# Properties predicted by machine learning for known or invented materials (not simulated directly)

[ML-r²SCAN+rVV10 with HSE06 band edges] CaMoO4(001) [I41/a] on an AlInP2(001) [P-4m2] [zincblende (100)] substrate: valence band offset ΔE_v (positive if lower in AlInP2) = -3.85 eV
[ML-r²SCAN+rVV10 with HSE06 band edges] Mo3Ge(110) [Pm-3n] on a Cu2CdSiSe4(010) [Pmn21] substrate (remark: this method failed a lab check): φ_Bn = 0.69 eV
[ML-r²SCAN+rVV10] SnSe2 (space group Ibam), (100) surface, from the bulk band edges: E_vac − E_VBM = 6.19 eV
[ML-r²SCAN+rVV10] amorphous Ge47As8Se45 (remark: a learned potential made the glass): gravimetric density = 4.76 g/cm^3
[ML-r²SCAN+rVV10] Ba2ZnGaN (space group R-3): bulk modulus B_0 = 34.2 GPa
[ML-r²SCAN+rVV10] CsMnP (space group P4/nmm): hole effective mass m_p* = 0.85 m_e
[ML-r²SCAN+rVV10] Rb2CaH4(001) [I4/mmm]/CaMg2N2(0001) [P-3m1] junction, fit 2 (remark: this method failed a lab check): work of interfacial separation = 0.40 J m-2
[ML-r²SCAN+U] Ba3Cr2NbO9 (space group No. 121): bulk modulus B_0 = 159 GPa
[ML-r²SCAN+rVV10] amorphous (SiO2)0.659(Al2O3)0.136(ZrO2)0.205 (remark: a learned potential made the glass): modulus of elasticity = 80 GPa
[ML-r²SCAN+rVV10 with HSE06 band edges] I4/mcm Co2B(101) on Fd-3m CoAl2O4(100) (remark: this method failed a lab check): φ_Bn = 3.02 eV
[ML-DFT (r2SCAN)] Hf2TiNi4Si4 (space group No. 71): modulus of rigidity = 120 GPa
[ML-r²SCAN+rVV10] SrNd4Y7Sb8 (space group No. 127) (remark: 4f levels left out): predicted VBM–CBM gap = 0.00 eV
[ML-DFT (r2SCAN)] crystalline BiPt–HfSiO4 interface (remark: a learned potential made the glass): W_sep (unrelaxed) = 0.23 J m-2
[ML-DFT (r2SCAN)] KCu5Si3 (space group No. 63): predicted VBM–CBM gap = 0.00 eV
[ML-r²SCAN+rVV10] Sc(0001) coating on VB(111) (CrB structure) (remark: this method failed a lab check): work of separation (WoS) = 4.01 J m-2
[ML-hybrid DFT (HSE06)] amorphous Ga23Sb29Se15S33 (remark: a learned potential made the glass): predicted bandgap energy with band tails omitted = 1.89 eV
[ML-DFT-PBEsol] MgTaB4 (space group P6/mmm): ΔH_f = -0.48 eV per atom
[ML-r²SCAN with HSE06 band edges] Ba2SnTe4 (space group No. 40), Te-on-Ba antisite (Te_Ba) (remark: further charges may be stable): (1+/0) donor level above the valence band = 0.52 eV
[an ML model of a dielectric-dependent hybrid with spin–orbit coupling] junction between KNb0.75Ta0.25O3 and BiGaO3, (001) orientation, at the in-plane lattice constant of NaSbO3 (remark: this method failed a lab check): conduction band offset ΔE_c (positive if lower in KTa0.25Nb0.75O3) = 1.19 eV
[ML-r²SCAN+rVV10 with HSE06 band edges] ZnGa2SnP4 (space group No. 121), Os-on-P substitution (Os_P), at the chemical potential limit most favorable to the defect (remark: further charges may be stable): midgap formation energy = 3.06 eV
[ML-r²SCAN, from the Fermi surface] LuYNi4 (space group No. 216): ⟨ω_p⟩ = 3.16 eV
[ML-r²SCAN+rVV10] CsKLiCl3 (space group Cmcm): conduction-band effective mass = 0.46 m_e
[ML-DFT (r2SCAN)] Ni4Ir2In2C (space group No. 123), (1 0 4) face: specific surface energy = 1.65 J m-2
[ML-r²SCAN+U] Mg3FeRhO6 (space group No. 167), at a temperature of 300 K: lattice thermal conductivity without isotope scattering = 5.9 W/(m K)
[ML-DFT (r2SCAN)] Bi3SbTe6 (space group No. 160): ion-clamped dielectric constant (r²SCAN) = 26.9
[ML-DFT (r2SCAN)] YTa2Ti5Sn4Ge (space group Pma2): ΔH_f = -0.47 eV per atom
[ML-hybrid DFT (HSE06)] ScBO3 (space group R-3c), (01-12) surface, from the bulk band edges: E_vac − E_VBM = 9.08 eV
[ML-r²SCAN+rVV10] AgGaTeS (space group No. 24): modulus of rigidity = 16.7 GPa
[ML-r²SCAN+rVV10 with HSE06 band edges] CuPd(110) coating on YF3(111) (β-YF3 structure): φ_Bn = 4.59 eV
[ML-r²SCAN+rVV10] 2L-Mn2AsO2 (remark: this method failed a lab check): interlayer separation energy = 0.426 J m-2
[ML-DFT (r2SCAN)] Pd7Bi2SbAs2 (space group I4/mmm): bare plasma frequency ω_pl = 4.74 eV
[ML-DFT (r2SCAN)] Mo3Ni on amorphous ZrO2 with 7 O/nm² between them (remark: a learned potential made the glass; this method failed a lab check): Φ_m,eff = 4.51 eV